Machine-learning estimates for real and hypothetical materials (not calculations)

ML-r²SCAN run on hexagonal perovskite Ba5Nb4O15 finished: ε_∞ (r2SCAN) = 4.66
ML-HSE run on Sr(N3)2 in Fddd, orthorhombic finished: high-frequency dielectric constant = 2.78
ML-HSE run on KSn2(PO4)3 in P-4 finished: high-frequency dielectric constant = 2.60
ML-HSE run on Ba6NaMg10PO19 in P1, triclinic finished: high-frequency dielectric constant = 3.06
ML-r²SCAN run on Mg5Al6Si2N12 in Pccm, orthorhombic finished: ε_∞ (r2SCAN) = 4.16
ML-HSE run on Ti7GeO16 in Pc, monoclinic finished: high-frequency dielectric constant = 5.57
ML-r²SCAN run on NaY2BiNF9 in R-3 finished: high-frequency dielectric constant = 2.68
ML-r2SCAN and r2SCAN+rVV10 run on Cs2GaBi2 in Cmcm finished: high-frequency dielectric constant = 9.0
ML-r²SCAN run on Ca18ZrTi6Ru2O36 in Fmmm finished: high-frequency dielectric constant = 4.79
ML-HSE run on La3TmAs2S3 in R-3 finished: high-frequency dielectric constant = 8.4
ML-r²SCAN run on Zn2BeCl6 in C2/c, monoclinic finished: ε_∞ (r2SCAN) = 2.82
ML-HSE run on CoCd4Se5 in R3m, rhombohedral finished: high-frequency dielectric constant = 6.21
ML-HSE run on ZnCr2S4 in Fd-3m, cubic finished: high-frequency dielectric constant = 7.44
ML-r²SCAN run on La2ScAlO6 in P2_1/c, monoclinic finished: high-frequency dielectric constant = 4.55
ML-r²SCAN run on La3LuO6 in P2_1/c, monoclinic finished: high-frequency dielectric constant = 4.32
ML-HSE run on SrLaAgS3 in P321, trigonal finished: high-frequency dielectric constant = 5.58
ML-r²SCAN run on Na2Th(PO4)2 in C2/c, monoclinic finished: ε_∞ (r2SCAN) = 2.84
ML-HSE run on Sr2SnTe3F2 in Pnma, orthorhombic finished: high-frequency dielectric constant = 6.36
ML-HSE run on CaPdPt2O6 in Cmmm, orthorhombic finished: high-frequency dielectric constant = 6.98
ML-HSE run on K4Na2TlBiBr12 in Cc, monoclinic finished: high-frequency dielectric constant = 3.27
ML-r²SCAN run on Lu4N2Se3 in C2/m, monoclinic finished: high-frequency dielectric constant = 6.58
ML-r²SCAN run on K2SiF6 in Fm-3m, cubic finished: high-frequency dielectric constant = 1.86
ML-r2SCAN+rVV10 and HSE06 run on LiFeSe2 in C2/c, monoclinic finished: high-frequency dielectric constant = 7.75
ML-HSE run on C6H6Br3N in P21/m finished: high-frequency dielectric constant = 3.06
ML-HSE run on Rb5ErHfMo6O24 in R-3c, rhombohedral finished: high-frequency dielectric constant = 2.87
ML-r2SCAN and r2SCAN+rVV10 run on SrGeS2 in P2_1/c, monoclinic finished: high-frequency dielectric constant = 6.27
ML-HSE run on Ni2Ti3Nb2O12 in P2_1/c, monoclinic finished: high-frequency dielectric constant = 6.22
ML-r²SCAN run on AlPaO4 in I4_1/amd, tetragonal finished: ε_∞ (r2SCAN) = 4.80
ML-r2SCANh run on Sc2AlN3 in Cmc2_1, orthorhombic finished: high-frequency dielectric constant = 5.62
ML-HSE run on Ni2SnPb3F12 in P-3, trigonal finished: high-frequency dielectric constant = 3.04
ML-HSE run on Tl3NbS4 in P23, cubic finished: high-frequency dielectric constant = 6.34
ML-r²SCAN run on Ca7(CN2)3F8 in C2/m, monoclinic finished: ε_∞ (r2SCAN) = 2.72